compound & space group & method & photon energy hν at the 1 per micron onset of direct absorption [eV] \\
\hline
CaPt3O6 & Cmmm, No. 65 & ML-r2SCAN shifted to the HSE06 gap & 1.12 \\
CaScAgSe3 & P21/m, No. 11 & ML-r2SCAN+rVV10 shifted to the HSE06 gap & 1.95 \\
Hg2GaCr3S8 & R-3m, No. 166 & ML-r2SCAN shifted to the HSE06 gap & 1.93 \\
TlMnLaBr6 & P-31c & ML-r2SCAN+rVV10 shifted to the HSE06 gap & 4.51 \\
TlBi2NiO6 & R3, No. 146 & ML-r2SCAN+U shifted to the HSE06 gap & 1.26 \\
Cs2U3Tl4O12 & P23, No. 195 & ML-r2SCAN shifted to the HSE06 gap + spin-orbit coupling & 3.29 \\
LiPaN2 & R-3m, No. 166 & ML-r2SCAN shifted to the HSE06 gap + spin-orbit coupling & 3.22 \\
matlockite-type EuIF & - & ML-r2SCAN shifted to the HSE06 gap & 3.53 \\
Sr2Si5BiN17 & Cc & ML-r2SCAN+rVV10 shifted to the HSE06 gap & 3.54 \\
Pb3O2(MoO4) & P21/m, No. 11 & ML-r2SCAN+rVV10 shifted to the HSE06 gap & 3.61 \\
Sr5PbS6 & C2/m, No. 12 & ML-r2SCAN shifted to the HSE06 gap + spin-orbit coupling & 3.43 \\
BeZnTe2 & Pna21, No. 33 & ML-r2SCAN+rVV10 shifted to the HSE06 gap & 3.33 \\
Ag2MnSrCl6 & R3, No. 146 & ML-r2SCAN+rVV10 shifted to the HSE06 gap & 4.70 \\
SrCaMg2F8 & I-4m2, No. 119 & ML-r2SCAN shifted to the HSE06 gap & 9.13 \\
C10H9MoO & P21, No. 4 & ML-r2SCAN+rVV10 shifted to the HSE06 gap & 2.90 \\
Fr3PdH5 & P4/mbm & ML-r2SCAN shifted to the HSE06 gap & 3.32 \\
Cr2OF8 & P1, No. 1 & ML-r2SCAN+U+rVV10 shifted to the HSE06 gap & 3.01 \\
Li2MnOF4 & Cc, No. 9 & ML-r2SCAN+U shifted to the HSE06 gap & 3.60 \\
Rb2CaBeSb2 & P-4m2 & ML-r2SCAN+rVV10 shifted to the HSE06 gap & 2.06 \\
NaLaBr4 & P2/m, No. 10 & ML-r2SCAN+rVV10 shifted to the HSE06 gap & 4.87 \\
CaGa2As2O7 & R32, No. 155 & ML-r2SCAN shifted to the HSE06 gap & 5.42 \\
RbLi2PuBr6 & R-3, No. 148 & ML-r2SCAN+rVV10 shifted to the HSE06 gap & 4.80 \\
Li2NpSe3 & Cmmm & ML-r2SCAN shifted to the HSE06 gap & 2.05 \\
Na2Sn(HPO3)2 & Pnma, No. 62 & ML-r2SCAN+U shifted to the HSE06 gap & 5.19 \\